ML-r2SCAN gives RuP2 (space group Pnnm) a pressure derivative of the band gap of 0 meV/GPa.